Surrogate-model predictions

compound, functional, remark, result
film of Pm-3m PrHg(110) on R-3m Bi(01-12), ML-estimated r²SCAN+rVV10, -, ideal work of separation (W_sep) 1.4 J m⁻²
CuAu(101)/Ta2C(0001) (anti-CdI2 structure), ML-estimated r²SCAN+rVV10, "this method has passed no lab check, and failed one on pairs that react", separation work 4.1 J m⁻²
film of P42/m La2Pd2O5(100) on F-43m InP(110), ML-estimated r²SCAN+rVV10, -, ideal work of separation (W_sep) 1.1 J m⁻²
film of Pm-3m LuMg(110) on Fm-3m CoSi2(111), ML-estimated r²SCAN+rVV10, -, ideal work of separation (W_sep) 3.2 J m⁻²
film of I4/mcm Ta2B(101) on Cmcm ScGe2(010), ML-estimated r²SCAN+rVV10, -, ideal work of separation (W_sep) 4 J m⁻²
film of P63/mmc C(0001) on R-3m Bi(01-12), ML-estimated r²SCAN+rVV10, -, ideal work of separation (W_sep) 0.3 J m⁻²
film of P4/mmm Sr2Nb5O9(001) on Ia-3 AgSbF6(100), ML-estimated r²SCAN+rVV10, this method failed a lab check: work of separation, ideal work of separation (W_sep) 2.9 J m⁻²
film of Pm-3m BaNbO3(100) on Cmcm TiSi2(010), ML-estimated r²SCAN+rVV10, -, ideal work of separation (W_sep) 2.4 J m⁻²